Estimated by a model fitted to DFT

| Formula | Symmetry | Case | Method | Remark | Result |
|---|---|---|---|---|---|
| monoclinic HfO2 | - | extra Ni atom between lattice sites and Ti on the Hf sublattice on neighbouring sites | ML-predicted HSE06 | shallow levels aren't counted | +3/+2 level, VBM-referenced 1.04 eV |
| 4H-silicon carbide | No. 186 | substitutional vanadium impurity at the carbon site complexed with a substitutional gallium impurity at the carbon site | ML-predicted HSE | - | binding energy of the complex (> 0 is attractive) for Ga_C⁻¹ + vanadium_C⁰ → (Ga_C-vanadium_C)⁻¹ 0.31 eV |